According to ML-r²SCAN with HSE06 band edges, In substituting for Cd (In$_\text{Cd}$) in tetragonal ordered Cd$_{0.2}$Zn$_{0.8}$Se in I$\bar{4}$m2 (remark: further charges may be stable) has a (0/+1) donor level below the conduction band of 0.01 eV. At the ML-r2SCAN level, a (121) slab of orthorhombic Ba$_2$NO$_3$W in Immm shows a mean tensile surface stress (τ$_{11}$ + τ$_{22}$)/2 of 0.67 N/m. According to ML-r2SCAN, ScMgPtZn in F-43m has an imaginary dielectric function ε$_2$(633 nm) of 5.2. According to ML-r2SCAN, tetragonal Cs$_2$Fe$_3$S$_{10}$Tl$_2$Zr in P4$_1$22 has a density-of-states mass m$_d$* for holes of 5.2 m_0.